melt-quenched amorphous Ga0.58In0.23Sn0.19Ox / ML-r2SCAN+rVV10 (remark: a learned potential made the glass) / formation energy E_f -1.90 eV atom⁻¹
amorphous Y74Hf15Ta11 oxide / ML-r2SCAN+rVV10 (remark: a learned potential made the glass) / formation energy E_f -3.75 eV atom⁻¹
amorphous Ca74Mg26 / ML-r2SCAN meta-GGA (remark: a learned potential made the glass) / formation energy E_f 0.04 eV atom⁻¹
glassy Ba0.56Zr0.44 / ML-r2SCAN meta-GGA (remark: a learned potential made the glass) / formation energy E_f 0.08 eV atom⁻¹
Ti0.77Bi0.23O1.885 glass / ML-r2SCAN+rVV10 (remark: a learned potential made the glass) / formation energy E_f -2.92 eV atom⁻¹
amorphous Ti48Si32Hf20 / ML-r2SCAN meta-GGA (remark: a learned potential made the glass) / formation energy E_f -0.45 eV atom⁻¹
glassy Nb0.77Al0.13Ta0.07Y0.03 / ML-r2SCAN meta-GGA (remark: a learned potential made the glass) / formation energy E_f 0.08 eV atom⁻¹
amorphous Ti69B20Na8Sr3 oxide / ML-r2SCAN+rVV10 (remark: a learned potential made the glass) / formation energy E_f -3.11 eV atom⁻¹
amorphous Ge23Sb7Te38Se32 / ML-r2SCAN+rVV10 (remark: a learned potential made the glass) / formation energy E_f -0.06 eV atom⁻¹
Ge0.16Te0.19Se0.65 glass / ML-r2SCAN+rVV10 (remark: a learned potential made the glass) / formation energy E_f -0.05 eV atom⁻¹
La0.57Zr0.24Ti0.19O1.715 glass / ML-r2SCAN+rVV10 (remark: a learned potential made the glass) / formation energy E_f -3.69 eV atom⁻¹
amorphous Zn64Mg21Hf15 oxide / ML-r2SCAN+rVV10 (remark: a learned potential made the glass) / formation energy E_f -2.25 eV atom⁻¹
Si0.72Al0.19Ge0.09O1.905 glass / ML-r2SCAN+rVV10 (remark: a learned potential made the glass) / formation energy E_f -2.87 eV atom⁻¹
Sn0.85Hf0.15O2 glass / ML-r2SCAN+rVV10 (remark: a learned potential made the glass) / formation energy E_f -2.02 eV atom⁻¹
amorphous Si58La39Al3 oxide / ML-r2SCAN+rVV10 (remark: a learned potential made the glass) / formation energy E_f -3.34 eV atom⁻¹
glassy Fe0.79Y0.12B0.09 / ML-r2SCAN meta-GGA (remark: a learned potential made the glass) / formation energy E_f 0.09 eV atom⁻¹
Si0.21Se0.18S0.61 glass / ML-r2SCAN+rVV10 (remark: a learned potential made the glass) / formation energy E_f -0.34 eV atom⁻¹
amorphous Hf48C26Zr16Si10 oxide / ML-r2SCAN+rVV10 (remark: a learned potential made the glass) / formation energy E_f -3.27 eV atom⁻¹
amorphous Zr81Lu11La8 oxynitride with 50% N / ML-r2SCAN+rVV10 (remark: a learned potential made the glass) / formation energy E_f -2.66 eV atom⁻¹
amorphous Sn41Ga18Te24In17 / ML-r2SCAN+rVV10 (remark: a learned potential made the glass) / formation energy E_f -0.02 eV atom⁻¹
Sn0.36Al0.35Zn0.29O1.535 glass / ML-r2SCAN+rVV10 (remark: a learned potential made the glass) / formation energy E_f -2.21 eV atom⁻¹
Hf0.69Zr0.16Sc0.15O1.925 glass / ML-r2SCAN+rVV10 (remark: a learned potential made the glass) / formation energy E_f -3.73 eV atom⁻¹
Ni0.78N0.22 glass / ML-r2SCAN meta-GGA (remark: a learned potential made the glass) / formation energy E_f 0.16 eV atom⁻¹
Si-H glass (21 at.% H, balance Si, 1.715 g/cc) / ML-r2SCAN+rVV10 (remark: a learned potential made the glass) / formation energy E_f 0.29 eV atom⁻¹
amorphous N53C22Si17H8 at 2.848 g/cm³ / ML-r2SCAN+rVV10 (remark: a learned potential made the glass) / formation energy E_f -0.68 eV atom⁻¹
Si–N glass (56 at.% Si and 44 at.% N, 3.029 g/cc) / ML-r2SCAN+rVV10 (remark: a learned potential made the glass) / formation energy E_f -0.68 eV atom⁻¹
Ga0.26As0.35Se0.2S0.19 glass / ML-r2SCAN+rVV10 (remark: a learned potential made the glass) / formation energy E_f -0.33 eV atom⁻¹
amorphous Sb39In19Te42 / ML-r2SCAN+rVV10 (remark: a learned potential made the glass) / formation energy E_f -0.07 eV atom⁻¹
Ni0.45Ir0.35Si0.04N0.16 glass / ML-r2SCAN meta-GGA (remark: a learned potential made the glass) / formation energy E_f 0.12 eV atom⁻¹
Ti0.72Te0.28O2 glass / ML-r2SCAN+rVV10 (remark: a learned potential made the glass) / formation energy E_f -2.66 eV atom⁻¹
glassy Ni0.5Au0.28P0.22 / ML-r2SCAN meta-GGA (remark: a learned potential made the glass) / formation energy E_f -0.21 eV atom⁻¹
Zn0.47W0.23Zr0.19In0.11O1.705 glass / ML-r2SCAN+rVV10 (remark: a learned potential made the glass) / formation energy E_f -2.26 eV atom⁻¹